{"formula": "F-43m HoAuSn(110) on P63mc GaN(10-10)", "xc": "ML-r2SCAN+rVV10 with HSE06 band edges", "remark": "4f levels left out", "valence-band offset (HoAuSn minus GaN) [eV]": 2.3}
{"formula": "BaS3(001)/BaSe(100) stack", "xc": "ML-r2SCAN+rVV10 with HSE06 band edges", "valence-band offset (BaS3 minus BaSe) [eV]": -1.3}
{"formula": "cubic HfO2(111)/Si2CN4(100) stack", "xc": "ML-r2SCAN+rVV10 with HSE06 band edges", "valence-band offset (HfO2 minus Si2CN4) [eV]": -1.1}
{"formula": "SrO(100)/rhombohedral Ga2O3(10-11) stack", "xc": "ML-r2SCAN+rVV10 with HSE06 band edges", "valence-band offset (SrO minus Ga2O3) [eV]": 1.9}
{"formula": "CaHBr(001)/FeAs2(101) stack", "xc": "ML-r2SCAN+rVV10 with HSE06 band edges", "valence-band offset (CaHBr minus FeAs2) [eV]": -2.3}
{"formula": "PbTi3O7(101)/MgS(100) stack, coincidence cell 2", "xc": "ML-r2SCAN+rVV10 with HSE06 band edges", "valence-band offset (PbTi3O7 minus MgS) [eV]": -1.1}
{"formula": "Rb2HgO2(001)/GaP(110) stack", "xc": "ML-r2SCAN+rVV10 with HSE06 band edges", "valence-band offset (Rb2HgO2 minus GaP) [eV]": 0.9}
{"formula": "SnTe(100)/LuPO4(100) stack", "xc": "ML-r2SCAN+rVV10 with HSE06 band edges", "valence-band offset (SnTe minus LuPO4) [eV]": 4.8}
{"formula": "Ia-3 Gd2O3(110) on Fd-3m ZnAl2O4(110)", "xc": "ML-r2SCAN+rVV10 with HSE06 band edges", "remark": "4f levels left out", "valence-band offset (Gd2O3 minus ZnAl2O4) [eV]": 0.5}
{"formula": "GaS(0001)/Ba2ZnN2(110) stack", "xc": "ML-r2SCAN+rVV10 with HSE06 band edges", "valence-band offset (GaS minus Ba2ZnN2) [eV]": -1.6}
{"formula": "P21/c Pb2O3(100) on Cmcm BaCu4S3(011)", "xc": "ML-r2SCAN+rVV10 with HSE06 band edges", "valence-band offset (Pb2O3 minus BaCu4S3) [eV]": -1.3}
{"formula": "Pmc21 AlInN2(010) [wurtzite (10-10)] on Pcca BiGaO3(001)", "xc": "ML-r2SCAN+rVV10 with HSE06 band edges", "valence-band offset (AlInN2 minus BiGaO3) [eV]": 0.2}
{"formula": "BeO(11-20)/NiF2(100) stack, coincidence cell 3", "xc": "ML-r2SCAN+rVV10 with HSE06 band edges", "valence-band offset (BeO minus NiF2) [eV]": 0.2}
{"formula": "TaBO4(110)/CeO2(110) stack", "xc": "ML-r2SCAN+rVV10 with HSE06 band edges", "valence-band offset (TaBO4 minus CeO2) [eV]": -0.5}
{"formula": "SrO(100)/cubic ZnS(100) stack", "xc": "ML-r2SCAN+rVV10 with HSE06 band edges", "valence-band offset (SrO minus ZnS) [eV]": -0.9}
{"formula": "LaBO3(100)/tetragonal BaTiO3(110) stack, coincidence cell 3", "xc": "ML-r2SCAN+rVV10 with HSE06 band edges", "valence-band offset (LaBO3 minus BaTiO3) [eV]": -0.5}